Surrogate-model predictions

estimated r2SCAN+rVV10 gives the Ti2InN(0001)/ZrAl3(001) interface a work of separation of 4.09 J/m². estimated r2SCAN+rVV10 gives the NdTe(100)/Ti8C5(0001) interface a work of separation of 2.12 J/m². estimated r2SCAN+rVV10 gives the CuMnAs(001)/Ir3Ge7(100) interface a work of separation of 2.63 J/m². estimated r2SCAN+rVV10 predicts that the CdTe(111)A/La2GeI2(0001) interface has a work of separation of 0.23 J/m². estimated r2SCAN+rVV10 predicts that the Rh(110)/InTe(111) interface has a work of separation of 2.74 J/m². estimated r2SCAN+rVV10 predicts that Im-3m Nb(100) on P21/c TaON(100) (remark: this method failed a lab check: work of separation) has a work of separation of 2.78 J/m². estimated r2SCAN+rVV10 predicts that the CuAl2(211)/TiRu(111) interface has a work of separation of 4.63 J/m². estimated r2SCAN+rVV10 gives CuZn(110) on an YF3(010) substrate (remark: this method failed a lab check: a work of adhesion's change between two substrates) a work of separation of 0.32 J/m². estimated r2SCAN+rVV10 predicts that the Ga4GeO8(001)/Rb2S3(110) interface has a work of separation of 0.76 J/m². estimated r2SCAN+rVV10 predicts that the MoSi2(101)/Ta2GaC(0001) interface has a work of separation of 4.84 J/m². estimated r2SCAN+rVV10 gives the Ni2In3(0001)/YI3(0001) interface (remark: this method failed a lab check: work of separation) a work of separation of 0.3 J/m². estimated r2SCAN+rVV10 gives the CsS(010)/CdBr2(0001) [4H polytype] interface a work of separation of 0.22 J/m². estimated r2SCAN+rVV10 predicts that the TiC(100)/cubic La(100) interface has a work of separation of 2.16 J/m². estimated r2SCAN+rVV10 predicts that Pm-3m LaPd3(100) on Fm-3m Rb2Se(110) (remark: this method failed a lab check: work of separation) has a work of separation of 0.91 J/m². estimated r2SCAN+rVV10 predicts that Al3Sc(111) on a LiCl(110) substrate (remark: this method failed a lab check: a work of adhesion's change between two substrates) has a work of separation of 0.53 J/m². estimated r2SCAN+rVV10 gives Fm-3m ThGe(100) on P63/mmc NiAs(10-10) a work of separation of 1.69 J/m². estimated r2SCAN+rVV10 predicts that the MoSi2(101)/Sr(0001) interface has a work of separation of 2.14 J/m². estimated r2SCAN+rVV10 predicts that the InAs(110)/SnS(100) interface has a work of separation of 0.35 J/m². estimated r2SCAN+rVV10 gives Au(111) on a corundum-structured In2O3(11−20) substrate (remark: this method failed a lab check: a work of adhesion's change between two substrates) a work of separation of 0.98 J/m². estimated r2SCAN+rVV10 gives P6/mmm TiB2(10-11) on Cmcm YGe(001) a work of separation of 2.1 J/m². estimated r2SCAN+rVV10 predicts that the Ho(10-11)/TaNi2(112) interface has a work of separation of 3.97 J/m². estimated r2SCAN+rVV10 gives the Nb2B3(010)/AgInO2(01-12) interface (remark: this method failed a lab check: work of separation) a work of separation of 2.48 J/m². estimated r2SCAN+rVV10 predicts that P4/mmm FePd(001) on Pm-3m SmRh(110) has a work of separation of 3.29 J/m². estimated r2SCAN+rVV10 gives the CaSe(100)/PtAs2(110) interface a work of separation of 0.55 J/m². estimated r2SCAN+rVV10 gives P63/mmc K3As(0001) on P4/mbm KAlF4(102) a work of separation of 0.43 J/m². estimated r2SCAN+rVV10 gives Imm2 Cu2SnTe3(010) on Pnma Ca2Si(100) (remark: this method failed a lab check: work of separation) a work of separation of 1.41 J/m². estimated r2SCAN+rVV10 gives the Hf5Ge3(10-10)/cubic ZnS(100) interface (remark: this method failed a lab check: work of separation) a work of separation of 2.39 J/m². estimated r2SCAN+rVV10 gives the YPt3(110)/K2Te(110) interface (remark: this method failed a lab check: work of separation) a work of separation of 1.5 J/m². estimated r2SCAN+rVV10 gives the GeAsSe(001)/Cu2ZnGeS4(001) interface a work of separation of 0.46 J/m². estimated r2SCAN+rVV10 predicts that the Bi2O2Te(103)/Sr2Ta2O7(010) interface has a work of separation of 0.58 J/m². estimated r2SCAN+rVV10 predicts that the AuZn(100)/ZrSi(111) interface has a work of separation of 2.43 J/m². estimated r2SCAN+rVV10 gives the ScRh3(110)/MgAl2O4(100) interface (remark: this method failed a lab check: work of separation) a work of separation of 2.54 J/m².